Estimated by a model fitted to DFT

Within surrogate r2SCAN+rVV10, MgGeP₂(100) [I4̄2d] on a CuAlS₂(101) [I4̄2d] substrate is found to have a work of separation of 0.7 J/m². Within surrogate r2SCAN+rVV10, the Os(0001)/Sn-terminated orthorhombic perovskite-type CaSnO₃(010) interface (remark: this method failed a lab check: a work of adhesion's change between two substrates) is found to have a work of separation of 2.2 J/m². BaMoO₃(100) [Pm3̄m] on a CrO₂(100) [P4₂/mnm] substrate was studied in surrogate r2SCAN+rVV10, where its work of separation equals 2 J/m². Within surrogate r2SCAN+rVV10, BaTiO₃(100) [Amm2] on a Na₄OI₂(001) [I4/mmm] substrate is found to have a work of separation of 0.4 J/m². Within surrogate r2SCAN+rVV10, the Co(0001)/ζ-Fe2N-type W₂C(101) interface (remark: this method has passed no lab check, and failed one on pairs that react) is found to have a work of separation of 4.5 J/m². Within surrogate r2SCAN+rVV10, Bi₂Ru₂O₇(111) [Fd3̄m] on a SrF₂(111) [Fm3̄m] substrate (remark: this method failed a lab check: work of separation) is found to have a work of separation of 0.6 J/m². Within surrogate r2SCAN+rVV10, TiSi(210) [Pnma] on an Os(0001) [P6₃/mmc] substrate is found to have a work of separation of 4.6 J/m². Within surrogate r2SCAN+rVV10, Ni₃Si(100) [Pm3̄m] on a ZrO₂(110) [Pca2₁] substrate (remark: this method failed a lab check: work of separation) is found to have a work of separation of 2.2 J/m². Pt₂Ge(101̄0) [P6̄2m] on a NbN(100) [Fm3̄m] substrate was studied in surrogate r2SCAN+rVV10, where its work of separation equals 2.4 J/m². Within surrogate r2SCAN+rVV10, P4/nmm LaSF(001) on Pnnm FeP2(101) is found to have a work of separation of 1.2 J/m². the Mg(0001)/Sr-terminated orthorhombic perovskite-type SrHfO₃(101) interface was studied in surrogate r2SCAN+rVV10 (remark: this method failed a lab check: a work of adhesion's change between two substrates), where its work of separation equals 0.8 J/m². TaRu(101) [P4/mmm] on a BaPd(111) [Cmcm] substrate was studied in surrogate r2SCAN+rVV10, where its work of separation equals 2.3 J/m². Within surrogate r2SCAN+rVV10, P4/nmm ZrSiSe(001) on Fm-3m SrO(100) (remark: this method failed a lab check: work of separation) is found to have a work of separation of 0.6 J/m². Within surrogate r2SCAN+rVV10, KF(100) [Fm3̄m] on a ZnAs(100) [Pbca] substrate is found to have a work of separation of 0.2 J/m². ScSb(100) [Fm3̄m] on a BN(100) [F4̄3m] substrate was studied in surrogate r2SCAN+rVV10 (remark: this method failed a lab check: work of separation), where its work of separation equals 1.2 J/m². Immm V3B4(001) on R-3m LaCuO2(01-12) was studied in surrogate r2SCAN+rVV10 (remark: this method failed a lab check: work of separation), where its work of separation equals 2.4 J/m². Within surrogate r2SCAN+rVV10, Li(100) [Im3̄m] on a Ta₅Si₃(110) [I4/mcm] substrate is found to have a work of separation of 2.4 J/m². ZrB₁₂(111) [Fm3̄m] on a MgMoN₂(0001) [P6₃/mmc] substrate was studied in surrogate r2SCAN+rVV10 (remark: this method failed a lab check: work of separation), where its work of separation equals 2.8 J/m². SrNb₄O₆(001) [P4/mmm] on a PdS(001) [P4₂/m] substrate was studied in surrogate r2SCAN+rVV10 (remark: this method failed a lab check: work of separation), where its work of separation equals 1.8 J/m². Within surrogate r2SCAN+rVV10, P63/mcm Sc5Ge3(10-11) on R-3m Sr2NI(10-14) (remark: this method failed a lab check: work of separation) is found to have a work of separation of 1.3 J/m². Within surrogate r2SCAN+rVV10, Fd-3m Ti2C(110) on P42/mnm FeGa3(101) (remark: this method failed a lab check: work of separation) is found to have a work of separation of 4.4 J/m². Within surrogate r2SCAN+rVV10, Fm-3m Be2C(111) on P42/nmc HfO2(001) is found to have a work of separation of 1.3 J/m².